Machine-learning estimates for materials that may not exist (not first-principles results)

Q: What does ML-r2SCAN+rVV10 with HSE06 band edges give for F-43m InP(111)A on R-3 Ba2BiSbO6(01-12)?
A: The valence-band offset (InP minus Ba₂BiSbO₆) is 0.69 eV.

Task: estimate the ML-r2SCAN+rVV10 with HSE06 band edges result for GdScO₃(110) (Pnma) on a SiO₂(10-11) (P3₂21) substrate, fit 2 (remark: 4f levels left out).
Answer: valence-band offset (GdScO₃ minus SiO₂) 1.75 eV

Q: What does ML-r2SCAN+rVV10 with HSE06 band edges give for I41/a CaWO4(001) on I-42d CoGaS2(110)?
A: The valence-band offset (CaWO₄ minus CoGaS₂) is -3.25 eV.

Task: estimate the ML-r2SCAN+rVV10 with HSE06 band edges result for SrS(100) (Fm-3m) on a LiZnN(110) (F-43m) substrate.
Answer: valence-band offset (SrS minus LiZnN) -1.31 eV

Q: What does ML-r2SCAN+rVV10 with HSE06 band edges give for Fm-3m NaF(100) on R3c LiNbO3(11-20)?
A: The valence-band offset (NaF minus LiNbO₃) is -1.49 eV.

Task: estimate the ML-r2SCAN+rVV10 with HSE06 band edges result for SnF₄(001) (I4/mmm) on a SnO₂(110) (P4₂/mnm) substrate.
Answer: valence-band offset (SnF₄ minus SnO₂) -2.56 eV

Task: estimate the ML-r2SCAN+rVV10 with HSE06 band edges result for SnF₄(001) (I4/mmm) on a LaAlO₃(10-14) (R-3c) substrate.
Answer: valence-band offset (SnF₄ minus LaAlO₃) -3.82 eV

Task: estimate the ML-r2SCAN+rVV10 with HSE06 band edges result for LiCl(100) (Fm-3m) on a SiO₂(100) (I-42d) substrate, fit 2.
Answer: valence-band offset (LiCl minus SiO₂) 1.61 eV